README: all listed values are machine-learned estimates of what the stated method would give and should not be cited as calculations or measurements. Some random noise has been added.

Going by surrogate r2SCAN, the minimum segregation energy (interface minus semiconductor interior, at the most favourable site) for an interstitial Sc atom at the Ge(110) face beneath a layer of Nb3Ge (A15) (remark: an idealized interface) should be -2.6 eV.
The surrogate HSE06 value of the incremental interstitial binding energy for the defect in germanium made by adding the Nb_i defect to a monovacancy with one B substituted in its first shell (remark: all defects neutral) is 4.14 eV.
Property: binding energy; system: a vacancy left by a missing Al atom with Cu on the Al sublattice as its nearest neighbour in θ-Al2O3 (remark: all defects neutral); surrogate HSE06 value: about 1.7 eV.
With exchange and correlation described by surrogate r2SCAN, the relaxed separation work for Rh(001) on fluorite-type ThO2(111) with 7.4 N atoms per square nanometre between them (remark: not checked against measurements) is about 0.6 J/m2.
The defect-defect binding energy obtained with surrogate HSE06 for Ca occupying one Ge site directly beside the Ru_i defect in Ge (remark: all defects neutral) is 2.07 eV.
If surrogate r2SCAN is used for an extra Fe atom between lattice sites placed at the ScRh3-on-Si(001) interface (remark: an idealized interface), the resulting dopant segregation energy is -2.3 eV.
